ML-r2SCAN gives B2IrGa (F-43m) a characteristic Debye temperature Θ of 372 K.
ML-r2SCAN predicts that ordered Ni3Mg0.5Zn0.5 (C2/m) has a characteristic Debye temperature Θ of 456 K.
ML-r2SCAN gives Al3B20 (Cmmm) a characteristic Debye temperature Θ of 1036 K.
ML-r2SCAN gives Zn2MgIr2Al (Ibam) a characteristic Debye temperature Θ of 341 K.
ML-r2SCAN gives MnCo2 (P-1) a characteristic Debye temperature Θ of 480 K.
ML-r2SCAN gives YPdSi3 (I4mm) a characteristic Debye temperature Θ of 379 K.
ML-r2SCAN gives Y2NiPt3Ge4 (P-4m2) a characteristic Debye temperature Θ of 215 K.
ML-r2SCAN predicts that La2Ni3RuGa4 (P-4m2) has a characteristic Debye temperature Θ of 286 K.